# Output of a DFT surrogate for real and hypothetical materials (not calculations)

We ran ML-HSE06 on a-Ge–Y–O (31.4 at.% Ge, 2.4 at.% Y and 66.3 at.% O) (remark: a learned potential made the glass) and found that its estimated band gap including tail states is 4.74 eV. When a-Ga–Sr–O (36.1 at.% Ga, 4.9 at.% Sr and 59 at.% O) is calculated with ML-r²SCAN (remark: a learned potential made the glass), the estimated band gap including tail states is 3.22 eV. We ran ML-r²SCAN+D3 on a-GeAsS (atomic ratio Ge:As:S = 31:38:31) (remark: a learned potential made the glass) and found that its estimated gap without tail states is 1.45 eV. We ran ML-HSE06 on amorphous Al60Sr23As17 oxide (remark: a learned potential made the glass) and found that its estimated band gap including tail states is 4.94 eV. We ran ML-r²SCAN on a-Si–Ta–Y–O–N (18 at.% Si, 10.4 at.% Ta, 6.2 at.% Y, 53.6 at.% O and 11.8 at.% N) (remark: a learned potential made the glass) and found that its estimated band gap including tail states is 3.07 eV. We ran ML-r²SCAN+D3 on a-AsTe (atomic ratio As:Te = 46:54) (remark: a learned potential made the glass) and found that its estimated gap without tail states is 0.99 eV. When a-MgAsTeSe (atomic ratio Mg:As:Te:Se = 13:57:14:16) is calculated with ML-r²SCAN+D3 (remark: a learned potential made the glass), the estimated gap without tail states is 1.46 eV. We ran ML-r²SCAN on a-Si–Ta–O–N (23.1 at.% Si, 12.4 at.% Ta, 38.7 at.% O and 25.8 at.% N) (remark: a learned potential made the glass) and found that its estimated band gap including tail states is 2.35 eV. When a-La–Al–Si–Ta–O (12.6 at.% La, 10.1 at.% Al, 6.8 at.% Si, 6.5 at.% Ta and 64 at.% O) is calculated with ML-HSE06 (remark: a learned potential made the glass), the estimated band gap including tail states is 5.41 eV. When amorphous Ge9Ga9Te82 is calculated with ML-r²SCAN+D3 (remark: a learned potential made the glass), the estimated gap without tail states is 0.91 eV. We ran ML-r²SCAN on amorphous Si77Ta23 oxynitride with 5% N (remark: a learned potential made the glass) and found that its estimated band gap including tail states is 3.28 eV. We ran ML-r²SCAN+D3 on a-GeAsSe (atomic ratio Ge:As:Se = 18:17:65) (remark: a learned potential made the glass) and found that its estimated gap without tail states is 1.79 eV.